Estimates, from a fitted model

For each compound: ML-estimated linear thermal expansion coefficient [ppm/K]; ML-estimated bulk modulus K [GPa]; ML-estimated heat of formation [eV atom⁻¹]; ML-estimated total thermal conductivity [W/(m K)]
Al5La3O12 7.9, 154, -3.6, 6.8
AgHoNd2K2Te6 18.4, 31.7, -1.4, 0.77
Fe23Sc6 11.9, 130, -0.16, 18.9
orthorhombic Ag3K2 (Immm) 36.6, 21.4, 0.02, 50.0
AlB3MnO7 5.7, 210, -2.8, 7.3
Y2.93Ca0.07GaO6 10.2, 152, -3.5, 4.05
Al2.01SiH0.43O2.8F3.2 9.3, 99, -3.4, 6.5
Ba2HfZrO6 6.6, 162, -3.7, 5.7
cubic Mg0.82Fe0.18O (Fm-3m) 10.9, 162, -2.8, 8.5
GaTa6SiC4 7.7, 246, -0.61, 14.1
BCl1.5F1.5 33.2, 5.5, -2.0, 2.50
LaSr4B3O10 9.4, 86, -3.2, 1.48
cubic BaC2N2 (Pn-3m) 14.0, 24.8, -0.49, 3.26
Cu0.5B1.5Re 6.9, 298, -0.25, 27.7